Machine-learning estimates.

tetragonal Bi₂MnO₄ [P4₂/mbc]; ML-DFT-PBEsol; incompressibility: 46.9 GPa
PbSn₀.₂₅Hf₀.₇₅O₃/K₀.₅Na₀.₅Ta₀.₂₅Nb₀.₇₅O₃ heterojunction, pseudomorphic on AgTaO₃(001); an ML model of a dielectric-dependent hybrid with spin–orbit coupling (remark: this method failed a lab check); VBO (first layer − the second layer): 0.83 eV
cubic cadmium telluride (111)B on a silicon carbide (110) (F4̄3m) substrate; ML-r2SCAN+rVV10 with HSE06 band edges; VBO (film − the substrate): 0.74 eV
β-Ga₁.₇₅In₀.₂₅O₃/β-Lu₂O₃ heterojunction, pseudomorphic on β-Al₁.₂₅In₀.₂₅Ga₀.₅O₃(010); an ML model of a dielectric-dependent hybrid with spin–orbit coupling (remark: this method failed a lab check); CBO (second layer − the first layer): 2.06 eV
hcp lutetium (0001) on top of tetragonal lutetium phosphate (100); ML-r2SCAN+rVV10 (remark: this method failed a lab check); work of separation W_sep: 1.51 J/m^2
BaRaSr2Zr4O12 [P-1]; ML-DFT (r2SCAN); hole effective mass mh*: 3.21 m_e
FrCdCl3 [P32]; ML-r2SCAN+rVV10; rigidity modulus: 10.7 GPa
C6H3N3O2S [P21/c]; ML-r2SCAN+rVV10; CBM effective mass: 5.8 m_e
triclinic (RbH₄)₄(HSeOF₃)(HSeSO₅F₃)(SO₄) [P1]; ML-r2SCAN+rVV10; enthalpy of formation: -1.38 eV/atom
tetragonal Ba₅Hf₄S₁₃ [I4/mmm]; ML-hybrid DFT (HSE06); electronic dielectric constant: 6.70
trigonal PS₂ [P3̄m1]; ML-rev-vdW-DF2; enthalpy of formation: -0.07 eV/atom
Ta-doped Al at 700 K; ML-DFT (r2SCAN); free energy of solute segregation to grain boundaries: -0.31 eV
rhombohedral LiZrTiTaN₂S₂ [R3m], (011̄2) face; ML-DFT (r2SCAN); γ_surf: 1.19 J/m^2
crystalline PdRu on amorphous Al2O3; ML-DFT (r2SCAN) (remark: a learned potential made the glass); unrelaxed work of separation: 1.20 J/m^2
ZnS [F-43m], S migration by the interstitial mechanism, path: the easiest; ML-r2SCAN on a learned potential's paths; migration energy barrier: 0.37 eV
monoclinic CuHg₂Be₂GaTe₆ [C2], H interstitial; an ML model of the study of a defect (r2SCAN+rVV10, against HSE06's band edges) (remark: further charges may be stable); mid-gap defect formation energy in the most favourable chemical-potential limit: 1.77 eV